ML estimates for possibly hypothetical materials (not calculations):

At the ML-r2SCAN+rVV10 level, a film of cubic La (100) on tetragonal AgAlS2 (101), lattice match 2 (remark: this method failed a lab check) shows an interfacial work of separation of 2.20 J m⁻².
According to ML-r2SCAN+rVV10, a film of rhombohedral Ge4As2Te7 (0001) on monoclinic SrNb2O6 (010) (remark: this method failed a lab check) has an interfacial work of separation of 0.35 J m⁻².
According to ML-r2SCAN+rVV10, Fd-3m La2Zr2O7(110) on I4/mmm CaO2(001) (remark: this method failed a lab check) has an interfacial work of separation of 0.60 J m⁻².
At the ML-r2SCAN+rVV10 level, Pm-3m ErMg(100) on R-3m LiCoO2(0001), fit 2 (remark: this method failed a lab check) shows an interfacial work of separation of 2.53 J m⁻².
According to ML-r2SCAN+rVV10, a film of monoclinic LaNbO4 (010) on trigonal Se (10-10) (remark: this method failed a lab check) has an interfacial work of separation of 0.38 J m⁻².
According to ML-r2SCAN+rVV10, a film of fcc Pt (110) on tetragonal InGaSb2 (100) [zincblende (110)], lattice match 3 (remark: this method failed a lab check) has an interfacial work of separation of 3.08 J m⁻².
At the ML-r2SCAN+rVV10 level, a film of cubic MgSe (100) on TiO2 (110) [P4_2/mnm] (remark: this method failed a lab check) shows an interfacial work of separation of 0.55 J m⁻².
According to ML-r2SCAN+rVV10, a film of tetragonal ZnF2 (100) on hexagonal ZnO (0001)A (remark: this method failed a lab check) has an interfacial work of separation of 1.74 J m⁻².
According to ML-r2SCAN+rVV10, Pm-3m TmAu(100) on P3121 BaZnO2(10-10) (remark: this method failed a lab check) has an interfacial work of separation of 3.12 J m⁻².
At the ML-r2SCAN+rVV10 level, F-43m GaAs(110) on P-6m2 WC(11-20), fit 3 (remark: this method failed a lab check) shows an interfacial work of separation of 2.34 J m⁻².
At the ML-r2SCAN+rVV10 level, I41/amd HfSiO4(100) on F-43m AlAs(110) (remark: this method failed a lab check) shows an interfacial work of separation of 1.21 J m⁻².
At the ML-r2SCAN+rVV10 level, a film of tetragonal AlGaAs2 (001) [zincblende (100)] on α-Zn2SiO4 (21-31) (remark: this method failed a lab check) shows an interfacial work of separation of 1.26 J m⁻².
According to ML-r2SCAN+rVV10, a film of trigonal MgBr2 (0001) on zinc-blende AlSb (111)A, lattice match 2 (remark: this method failed a lab check) has an interfacial work of separation of 0.20 J m⁻².
According to ML-r2SCAN+rVV10, a film of tetragonal Cu2CdGeSe4 (103) on tetragonal Ga2AsP (001) [zincblende (100)] (remark: this method failed a lab check) has an interfacial work of separation of 1.07 J m⁻².
At the ML-r2SCAN+rVV10 level, a film of cubic KBr (100) on fcc Cu (111), lattice match 4 (remark: this method failed a lab check) shows an interfacial work of separation of 0.53 J m⁻².
According to ML-r2SCAN+rVV10, P63/mmc Pm(0001) on C2/m Ga2O3(100) (remark: this method failed a lab check) has an interfacial work of separation of 2.13 J m⁻².